crystal  theory  remark  W_sep [J m-2]
L12 Ni3Si(110)/hexagonal SrP(10-10) interface  ML-r2SCAN+rVV10  this method failed a lab check  2.79
tetragonal CoPt(001)/cubic Cu3VS4(110) interface, coincidence cell 2  ML-r2SCAN+rVV10  this method failed a lab check  2.02
I4/mmm Ba2SnO4(001) on F-43m InP(110)  ML-r2SCAN+rVV10  this method failed a lab check  0.52
hexagonal InN(10-10)/cubic ZnTe(100) interface  ML-r2SCAN+rVV10  this method failed a lab check  1.28
R-3m Sb2Te3(0001) on C2/c SrSiO3(10-1)  ML-r2SCAN+rVV10  this method failed a lab check  0.29
cubic Ba2MgWO6(111)/rhombohedral GeSb2Te4(0001) interface  ML-r2SCAN+rVV10  this method failed a lab check  0.39
rhombohedral RbLaSe2(0001)/cubic GaAs(110) interface  ML-r2SCAN+rVV10  this method failed a lab check  0.19
cubic Si(100)/orthorhombic SrBi2Ta2O9(100) interface  ML-r2SCAN+rVV10  this method failed a lab check  2.63